Neither calculated nor measured, every value below is a machine-learned model's estimate of what the named method would find. Some random noise has been added.

Applied to a pair of adjacent defects in bulk 2H-WSe2 comprising Ni at an interstitial site and a single W interstitial, ML-predicted HSE06 gives the defect binding energy (pair and separate parts all uncharged, positive means bound) as 0.0 eV.
This section concerns Ni4B3 on Si(001) with the Na interstitial at the interface (remark: an idealized interface), whose segregation energy in ML-predicted r2SCAN is -2.3 eV.
Q: What is the ML-predicted HSE06 neutral-state binding energy for the B_i defect paired with one As atom in place of a host Se atom at nearest-neighbour distance in ZnSe? A: 3.0 eV.
Note that the ML-predicted HSE06 pair binding energy (energy of the isolated neutral defects minus that of the neutral pair) for the first-neighbour pair formed by H substituting for O and the Ca-on-Hf substitution in polar orthorhombic HfO2 is 1.8 eV.
Next is the 1NN complex of the Cr interstitial with the Mn_Al substitutional defect in AlAs, where ML-predicted HSE06 puts the binding energy (separated minus paired, all defects neutral) at 2.0 eV.
For an extra C atom between lattice sites paired with one Ru atom in place of a host W atom at nearest-neighbour distance in bulk 2H-WSe2, the neutral complex binding energy at the ML-predicted HSE06 level of theory is about 0.83 eV.
Using ML-predicted HSE06, we find that the complex binding energy (sum of the two neutral formation energies minus that of the neutral pair) for the B-on-Si substitution and Ca occupying one Si site on neighbouring sites in SiGe is 0.89 eV.
Evaluating the total cluster binding energy for a vacancy whose nearest neighbours include one Bi and three C in germanium (remark: all defects neutral) with ML-predicted HSE06 gives 2.44 eV.
Within the ML-predicted r2SCAN approximation, the dopant segregation energy (positive if the dopant prefers the semiconductor interior to every interface site) for As on the Si sublattice at the plane of contact between Er3Si5 and Si(110) (remark: an idealized interface) takes the value -2.23 eV.
ML-predicted r2SCAN work of separation (relaxed, with the impurity staying on whichever surface gives the lower energy) for Rh(111) bonded to Li2O(111) (antifluorite structure) with a sheet density of 7.4e14 S atoms per cm² in between (remark: not checked against measurements): 0.2 J/m2.
Property: work of adhesion (energy per area to part the interface into relaxed surfaces, leaving the impurity where the energy is lower); system: an overlayer of Al3Sc(111) on delafossite-type PtCoO2(01-12) with C impurities at 7.4e14 cm⁻² at the buried interface (remark: this method has passed no lab check, and failed one on pairs that react); ML-predicted r2SCAN+rVV10 value: about 1.6 J/m².
Modelling one Li atom in an interstitial position added to a complex of one vacancy and one N on adjoining lattice sites in Ge with ML-predicted HSE06, one finds that the neutral-interstitial binding energy is 2.6 eV.
